# Values estimated by a neural network for known or invented materials (not calculations)

Calculations on amorphous Ca72Si28 oxide with ML-r2SCAN+rVV10 (remark: a learned potential made the glass) yield a mass density ρ_m of 2.92 g cm⁻³.